# Properties predicted by machine learning for real and hypothetical materials (not calculations)

GaIn2N3 in Cc, C_N center by ML-r2SCAN with HSE06 band edges (remark: further charges may be stable) → transition level above valence band (0/-1) 0.72 eV
Mn3Ga5FeMo9Ru6 in Immm by ML-r²SCAN → estimated band gap 0.00 eV
Ba2Nb5O9(001) [P4/mmm] contact on RbLaO2(10-14) [R-3m] by ML-r2SCAN+rVV10 with HSE06 band edges (remark: this method failed a lab check) → electron barrier 1.27 eV
MnIr5As in P1 by ML-r²SCAN → shear modulus 118 GPa
cesium dicyanamide in I41/amd by ML-HSE06 → electronic permittivity 2.51
amorphous Sb58Se42 by ML-r2SCAN+D3 (remark: a learned potential made the glass) → estimated gap without tail states 1.10 eV
HfTiLiC2N in P63mc by ML-r²SCAN → bulk modulus 184 GPa
Ho(ClO3)3 in R-3 by ML-r2SCAN+rVV10 → shear modulus 12.2 GPa
W2VIn in P4/mmm by ML-HSE06 → estimated band gap 0.00 eV
Cr2W3N6 in Cm by ML-r²SCAN → formation energy -0.57 eV/atom
CaSc2TiO6 in R3, Ni_Ti center, in the growth that favours it most by ML-r2SCAN with HSE06 band edges (remark: further charges may be stable) → formation energy with Fermi level in mid gap 0.30 eV
Cs3HSe2O8 in C2/c by ML-r2SCAN+U → shear modulus 10.0 GPa
Mo33Si32Y15Zr20 glass by ML-r²SCAN (remark: a learned potential made the glass) → formation energy -0.32 eV/atom
Ti5InC4 in R-3m by ML-r²SCAN → shear modulus 136 GPa
MgS in F-43m, Tm on Mg's site, in the growth that favours it most by ML-r2SCAN with HSE06 band edges (remark: further charges may be stable) → formation energy with Fermi level in mid gap 0.04 eV
bismuth(01-12) [R-3m]/boron nitride (110) [F-43m] interface by ML-r2SCAN+rVV10 (remark: this method failed a lab check) → work of separation 0.33 J/m²
K0.5Ag0.5SbO3/SrHf0.5Ti0.5O3 heterojunction, coherently strained to (001)-oriented LaInO3 by an ML model of a dielectric-dependent hybrid with spin–orbit coupling (remark: this method failed a lab check) → hole barrier from the first layer into the second 0.48 eV
PbCo2(HPO3)3 in P-1 by ML-r2SCAN+U → formation energy -1.76 eV/atom
Dy2Y2Ge5C2 in Fmm2 by ML-r²SCAN → plasma frequency 3.18 eV
Nb4N5(001) [I4/m]/Zr5Al3C(10-10) [P63/mcm] interface by ML-r2SCAN+rVV10 (remark: this method failed a lab check) → work of separation 2.42 J/m²
CsCuPS4 in I4/mcm by ML-r2SCAN+rVV10 → hole mass 3.4 m_e
InHf3N4(1 1 0) surface in Pm-3m by ML-r2SCAN+rVV10 → surface energy 1.16 J/m2
amorphous Co77Fe15B8 by ML-r²SCAN (remark: a learned potential made the glass; the modulus is about 15% above a fully relaxed glass's) → Young's modulus 158 GPa
Ca3Cd7TeSe6O3 in C2/c, at 300 K by ML-r2SCAN+rVV10 → isotopically pure lattice thermal conductivity 0.99 W/(m K)
Al4SnO7 in Pc by ML-r²SCAN → estimated band gap 3.87 eV
HfSiO4 in I41/amd, Sn on Hf's site by ML-HSE06 (remark: further charges may be stable) → transition level above valence band (+1/0) 0.41 eV
LaY3S6 in P21/m, V_La migration, ion charge: 3, path: the easiest by ML-HSE06 on a learned potential's paths → migration barrier 1.54 eV
Sn3TiO8 in Ia-3 by ML-HSE06 → electronic permittivity 4.54
GaSrVO4 in Cmcm, (010) surface by ML-r2SCAN+U → ionization potential 4.48 eV
BeAu on AlN(10-10) by ML-r2SCAN with HSE06 band edges (remark: this method failed a lab check) → electron barrier 2.79 eV
hafnium silicate (100) (zircon structure) with a vanadium(110) overlayer by ML-r2SCAN+rVV10 with HSE06 band edges → electron barrier 2.39 eV
Im-3m Ta(100) on F-43m GaSb(100) by ML-r2SCAN+rVV10 (remark: this method failed a lab check) → work of separation 3.15 J/m²